| Formula | Space group | Theory | Imaginary dielectric function ε2 (interband only) at 1.25 eV |
|---|---|---|---|
| Bi₄Co₅HfZr₅ | P2/m, no. 10 | ML-r2SCAN | 19 |